Estimates, from a fitted model

For each compound: ML-estimated Debye temperature Θ_D [K]; ML-estimated coefficient of linear thermal expansion [10⁻⁶ K⁻¹]; ML-estimated melting point [K]; ML-estimated Young modulus [GPa]
AlAsIr: 276 8.4 1638 155
GePd₂Sc: 264 15.5 1670 100
Ga5FeZr: 371 13.6 1269 160
Mn₄P₁₂Pr: 629 9.6 1469 243
TaSe₁.₉Te₀.₁: 194 11.4 1598 68
ZnFe2S4: 344 10.5 1291 80
V₀.₈₁Ta₀.₁₉: 311 7.8 2058 118
Ta₀.₈₁Fe₀.₇Co₀.₃Sb: 315 9.3 1580 192